Estimates for ideal, clean interfaces

ML-r2SCAN+rVV10 predicts that orthorhombic ZrTe5(010) on top of cubic V3Ge(110) has an ideal work of separation of 2.78 J/m2.
ML-r2SCAN+rVV10 predicts that Pm-3m ThTe(110) on Pm-3m YMg(110) has an ideal work of separation of 1.83 J/m2.
ML-r2SCAN+rVV10 predicts that tetragonal Zr3Ge(100) on top of cubic TaIr3(100) has an ideal work of separation of 5.12 J/m2.
ML-r2SCAN+rVV10 gives cubic PdGa(100) on top of cubic PrPt2(100) an ideal work of separation of 2.61 J/m2.